Values estimated by a neural network (not calculations)

Formula  Symmetry  Case  Method  Remark  (+1/0) defect level above the top of the valence band [eV]
cubic magnesium indate  Fd-3m, #227  Sn substituting for In  ML-DD-RSH-CAM  further charges may be stable  4.96
orthorhombic Ba2In2O7  Imma, #74  F substituting for O  ML-r2SCAN with HSE06 band edges  further charges may be stable  1.03
Ag4GeO4  P42/n  P on Ge's site  ML-r2SCAN with HSE06 band edges  further charges may be stable  1.47
tetragonal Ga3AlP4  I-42m, #121  Mn substituting for Ga  ML-HSE06  further charges may be stable  0.01
cubic cadmium monosulfide  Fm-3m, #225  F substituting for S  ML-HSE06  further charges may be stable  1.20
monoclinic Sr3Si8P14  P21/c, #14  interstitial P  ML-r2SCAN+rVV10 with HSE06 band edges  further charges may be stable  0.83
tetragonal neodymium oxyselenide  I4/mmm, #139  O vacancy  ML-DD-RSH-CAM  further charges may be stable; 4f levels left out  2.79
tetragonal AgCuIn2S4  I-42m, #121  In-on-Cu antisite defect  ML-HSE06  further charges may be stable  1.04
orthorhombic Y3GaO6  Cmc21, #36  Ga-on-O antisite defect  ML-DD-RSH-CAM  further charges may be stable  4.73
Ba3Sr3V4O16  P63  O vacancy  ML-HSE06  further charges may be stable  4.25
rhombohedral Na4BeP2  R-3m, #166  Na vacancy  ML-HSE06  further charges may be stable  0.18
CdAs2  P43212  Se on As's site  ML-HSE06  further charges may be stable  1.25